Machine-learning estimates, not calculations

O-terminated PtCoO₂(011̄1) (delafossite type)–AgMg(110) interface
functional: surrogate r²SCAN+rVV10
remark: this method has passed no lab check, and failed one on pairs that react
work of separation: 2.55 J/m2

Lu(0001)/RbDyO₂(0001) junction
functional: surrogate r²SCAN+rVV10
remark: this method failed a lab check: work of separation
work of separation: 0.32 J/m2

Ta(110)/RbI(110) junction
functional: surrogate r²SCAN+rVV10
remark: this method failed a lab check: work of separation
work of separation: 0.53 J/m2

Pb(110)/TiS₃(101̄) junction
functional: surrogate r²SCAN+rVV10
remark: this method failed a lab check: work of separation
work of separation: 0.51 J/m2

PtSi(011)/WSe₂(0001) junction
functional: surrogate r²SCAN+rVV10
remark: this method failed a lab check: work of separation
work of separation: 0.57 J/m2

YB₂(101̄1)/RuAl₂(001) junction
functional: surrogate r²SCAN+rVV10
remark: this method failed a lab check: work of separation
work of separation: 2.56 J/m2

IrGe(001)/tetragonal ZrO₂(100) junction
functional: surrogate r²SCAN+rVV10
remark: this method failed a lab check: work of separation
work of separation: 1.21 J/m2

LiPd(101̄1)/ZrSiSe(001) junction
functional: surrogate r²SCAN+rVV10
work of separation: 1.27 J/m2

Ca₃BN₃(110)/Ta₂O₅(100) junction
functional: surrogate r²SCAN+rVV10
work of separation: 1.49 J/m2

HfGe₂(010)/SrTiO₃(100) junction
functional: surrogate r²SCAN+rVV10
remark: this method failed a lab check: work of separation
work of separation: 2.44 J/m2

NdGaO₃(110)/ScCl₃(0001) junction
functional: surrogate r²SCAN+rVV10
work of separation: 0.37 J/m2

ZrW₂(110)/VTc(100) junction
functional: surrogate r²SCAN+rVV10
work of separation: 5.76 J/m2

hexagonal GaN(112̄0)/rhombohedral LaAlO₃(112̄0) junction
functional: surrogate r²SCAN+rVV10
work of separation: 1.44 J/m2

VNi₃(001)/SnO₂(101) junction
functional: surrogate r²SCAN+rVV10
remark: this method failed a lab check: work of separation
work of separation: 3.65 J/m2

YRh₂(110)/MgI₂(0001) junction
functional: surrogate r²SCAN+rVV10
remark: this method failed a lab check: work of separation
work of separation: 0.69 J/m2

CrB(111)/rhombohedral CuAlO₂(011̄2) junction
functional: surrogate r²SCAN+rVV10
remark: this method failed a lab check: work of separation
work of separation: 1.51 J/m2